ML estimates for materials that may not exist (not first-principles results):

With ML-DFT-r2SCAN, we obtain for amorphous SiO$_{2}$/HfO$_{2}$ with a mixed-oxide dipole layer (75% Ca, 25% Li) (remark: a learned potential made the glass; this method failed a lab check; the HfO2 is largely crystalline) a threshold shift of -0.874 V. With ML-DFT-r2SCAN, we obtain for Ti3TlIr (Pm-3m) a formation energy of -0.42 eV per atom. With an ML model of a learned potential, we obtain for amorphous Te51Al39Y10 oxide a density of 4.19 g/cm³. Calculations on a (210) slab of cubic Ir$_{2}$WSi (Fm-3m, cubic) with an ML model of the study of adsorption in HSE06 (starting from r2SCAN's structures) yield an adsorption energy of CO by HSE06 of -1.80 eV. Calculations on a MgS$_{0.4375}$Se$_{0.4375}$Te$_{0.125}$/In$_{0.25}$Al$_{0.75}$As$_{0.75}$Sb$_{0.25}$ heterostructure, strained to GaAs (110) with ML-HSE06 with spin–orbit coupling (remark: this method failed a lab check) yield a hole barrier from the first layer into the second of -1.71 eV. With ML-r2SCAN+rVV10 with HSE06 band edges, we obtain for the Bi(0001)–scheelite-type CaWO$_{4}$(112) interface an electron barrier of 1.25 eV. Calculations on a (311) slab of orthorhombic CdAl$_{2}$SnAs$_{4}$ (Pmn2$_{1}$, orthorhombic) with ML-r2SCAN+rVV10 yield an ionization potential of 5.36 eV. With ML-r2SCAN+rVV10, we obtain for CeYNb2S8 (P-3m1) a hole mass of 12.5 m_e.